At the ML-r²SCAN level, Br6GeNa2Sn [R3] shows a r2SCAN-calculated ε_inf of 3.98.
At the ML-HSE06 with spin–orbit coupling level, the InGaAs (In fraction 0.75)/AlAs interface, coherently strained to (001)-oriented InP (remark: this method failed a lab check) shows a valence band offset (first layer relative to the second layer) of 0.46 eV.
According to ML-r2SCAN+U, Cl3Cr2H3O3 [Fdd2] has a shear modulus of 15.3 GPa.
According to an ML model of a dielectric-dependent hybrid with spin–orbit coupling, Ba0.5Sr0.5Zr0.5Hf0.5O3/NaSbO3 on SrGeO3(001) (remark: this method failed a lab check) has a valence band offset (first layer relative to the second layer) of 0.75 eV.
According to ML-r2SCAN+rVV10, CaClKS [R3m] has an effective mass (holes) of 1.98 m_e.
At the ML-r2SCAN+rVV10 level, monolayer WSSe (Se side down) on Mg(10-10) shows a rigid work of separation of 0.43 J/m^2.
According to ML-r²SCAN, Au5Pd6Sn [Immm] has an ωp of 5.38 eV.
At the ML model of a dielectric-dependent hybrid with spin–orbit coupling level, the β-AlGaO3/β-Al0.5In0.25Ga1.25O3 interface, coherently strained to (010)-oriented β-In0.25Ga1.75O3 (remark: this method failed a lab check) shows a valence band offset (first layer relative to the second layer) of -0.08 eV.
According to ML-r²SCAN, the dilute limit of Nb doping in body-centered cubic Ta has a heat of solution ΔH_sol from the pure element of 0.06 eV.
According to ML-r2SCAN+rVV10, a dilute In solute in As [R-3m] has a heat of solution ΔH_sol from the pure element of 0.38 eV.
At the ML model of a dielectric-dependent hybrid with spin–orbit coupling level, SrSnO3/PbZr0.75Sn0.25O3 on Ba0.5Pb0.5Hf0.25Sn0.75O3(001) (remark: this method failed a lab check) shows a valence band offset (first layer relative to the second layer) of -1.26 eV.
According to ML-HSE06 with spin–orbit coupling, the AlAs/AlGaAs (Al fraction 0.75) interface, coherently strained to (001)-oriented GaP (remark: this method failed a lab check) has a valence band offset (first layer relative to the second layer) of -0.15 eV.